# Values estimated by a neural network for known or invented materials

In0.125Ga0.875As0.1875P0.8125/InGaP (In fraction 0.875) heterojunction on a (110) AlP0.6875Sb0.3125 substrate; ML-HSE06+SOC (remark: this method failed a lab check); hole barrier from the first layer into the second 0.05 eV
GaAsP (P fraction 0.4375)/Al0.375Ga0.625As0.375P0.625 heterojunction on a (001) AlP substrate; ML-HSE06+SOC (remark: this method failed a lab check); hole barrier from the first layer into the second 0.35 eV
ZnSe0.5Te0.5/In0.4375Ga0.5625As0.1875P0.8125 on GaAs(110); ML-HSE06+SOC (remark: this method failed a lab check); hole barrier from the first layer into the second 0.15 eV
GaAsSb (Sb fraction 0.8125)/AlAsSb (Sb fraction 0.875) heterojunction on a (001) GaSb substrate; ML-HSE06+SOC (remark: this method failed a lab check); hole barrier from the first layer into the second 0.48 eV
GaAsSb (Sb fraction 0.8125)/Al0.625Ga0.375As0.375Sb0.625 heterojunction on a (001) InP substrate; ML-HSE06+SOC (remark: this method failed a lab check); hole barrier from the first layer into the second 0.45 eV
GaAsSb (Sb fraction 0.1875)/GaSb heterojunction on a (110) InP substrate; ML-HSE06+SOC (remark: this method failed a lab check); hole barrier from the first layer into the second -0.60 eV
In0.3125Al0.6875As0.375Sb0.625/InGaSb (In fraction 0.5) heterojunction on a (001) InAs substrate; ML-HSE06+SOC (remark: this method failed a lab check); hole barrier from the first layer into the second -0.64 eV
Al0.6875Ga0.3125As0.875Sb0.125/AlGaAs (Al fraction 0.125) heterojunction on a (001) GaAs substrate; ML-HSE06+SOC (remark: this method failed a lab check); hole barrier from the first layer into the second -0.06 eV
GaAs/In0.125Ga0.875Sb on InP(110); ML-HSE06+SOC (remark: this method failed a lab check); hole barrier from the first layer into the second -0.80 eV
Al0.125Ga0.875As0.8125P0.1875/AlAsP (P fraction 0.6875) heterojunction on a (001) InP substrate; ML-HSE06+SOC (remark: this method failed a lab check); hole barrier from the first layer into the second 0.60 eV
InGaAs (In fraction 0.875)/In0.25Al0.75P0.5Sb0.5 heterojunction on a (110) InP substrate; ML-HSE06+SOC (remark: this method failed a lab check); hole barrier from the first layer into the second 0.17 eV
MgSe/Hg0.625Zn0.375Se on GaSb(001); ML-HSE06+SOC (remark: this method failed a lab check); hole barrier from the first layer into the second -1.09 eV
GaAs0.5625Sb0.4375/Al0.125Ga0.875As on GaAs(001); ML-HSE06+SOC (remark: this method failed a lab check); hole barrier from the first layer into the second 0.68 eV
AlAs/AlGaSb (Al fraction 0.8125) heterojunction on a (001) InP substrate; ML-HSE06+SOC (remark: this method failed a lab check); hole barrier from the first layer into the second -0.96 eV
InAlP (In fraction 0.6875)/In0.6875Ga0.3125As0.5625P0.4375 heterojunction on a (001) InP substrate; ML-HSE06+SOC (remark: this method failed a lab check); hole barrier from the first layer into the second -0.33 eV
In0.1875Ga0.8125As0.5625P0.4375/In0.5Al0.5As0.875P0.125 heterojunction on a (001) InP substrate; ML-HSE06+SOC (remark: this method failed a lab check); hole barrier from the first layer into the second 0.33 eV
GaSb/GaAsP (P fraction 0.1875) heterojunction on a (001) InP substrate; ML-HSE06+SOC (remark: this method failed a lab check); hole barrier from the first layer into the second 0.69 eV
In0.3125Al0.0625Ga0.625As0.6875Sb0.3125/InAsP (P fraction 0.0625) heterojunction on a (001) InAs0.5P0.5 substrate; ML-HSE06+SOC (remark: this method failed a lab check); hole barrier from the first layer into the second 0.26 eV
ZnMgS (Zn fraction 0.25)/AlGaP (Al fraction 0.25) heterojunction on a (001) GaSb substrate; ML-HSE06+SOC (remark: this method failed a lab check); hole barrier from the first layer into the second -1.65 eV
CdMgS (Cd fraction 0.9375)/InAlP (In fraction 0.5625) heterojunction on a (001) In0.3125Al0.6875P substrate; ML-HSE06+SOC (remark: this method failed a lab check); hole barrier from the first layer into the second -0.77 eV
CdSSe (Se fraction 0.125)/SiGe (Ge fraction 0.875) heterojunction on a (110) In0.3125Al0.6875As substrate; ML-HSE06+SOC (remark: this method failed a lab check); hole barrier from the first layer into the second -1.81 eV
InAsP (P fraction 0.375)/In0.3125Ga0.6875As0.4375Sb0.5625 heterojunction on a (001) GaP substrate; ML-HSE06+SOC (remark: this method failed a lab check); hole barrier from the first layer into the second -0.72 eV
InP/ZnCdS (Zn fraction 0.5625) heterojunction on a (001) InP substrate; ML-HSE06+SOC (remark: this method failed a lab check); hole barrier from the first layer into the second 0.70 eV
InGaSb (In fraction 0.6875)/InSb heterojunction on a (001) In0.75Al0.25As substrate; ML-HSE06+SOC (remark: this method failed a lab check); hole barrier from the first layer into the second -0.08 eV
Si0.03125Ge0.96875/In0.1875Ga0.8125As0.75Sb0.25 on GaAs(001); ML-HSE06+SOC (remark: this method failed a lab check); hole barrier from the first layer into the second 0.10 eV
AlAsSb (Sb fraction 0.375)/GaAsP (P fraction 0.3125) heterojunction on a (001) GaAs substrate; ML-HSE06+SOC (remark: this method failed a lab check); hole barrier from the first layer into the second 0.22 eV
InGaAs (In fraction 0.875)/In0.5Al0.375Ga0.125As heterojunction on a (001) AlAs0.875Sb0.125 substrate; ML-HSE06+SOC (remark: this method failed a lab check); hole barrier from the first layer into the second 0.33 eV
AlGaSb (Al fraction 0.1875)/In0.375Ga0.625P0.8125Sb0.1875 heterojunction on a (001) GaAs substrate; ML-HSE06+SOC (remark: this method failed a lab check); hole barrier from the first layer into the second 1.00 eV
InAs0.375P0.625/In0.1875Al0.8125As0.5625Sb0.4375 on InP(001); ML-HSE06+SOC (remark: this method failed a lab check); hole barrier from the first layer into the second -0.27 eV
In0.5Ga0.5As/Al0.9375Ga0.0625As on GaAs(001); ML-HSE06+SOC (remark: this method failed a lab check); hole barrier from the first layer into the second 0.71 eV
In0.4375Ga0.5625As0.9375Sb0.0625/In0.1875Ga0.8125As0.1875Sb0.8125 heterojunction on a (001) GaAs substrate; ML-HSE06+SOC (remark: this method failed a lab check); hole barrier from the first layer into the second -0.76 eV
In0.125Al0.25Ga0.625Sb/InAsP (P fraction 0.1875) heterojunction on a (001) InP substrate; ML-HSE06+SOC (remark: this method failed a lab check); hole barrier from the first layer into the second 0.77 eV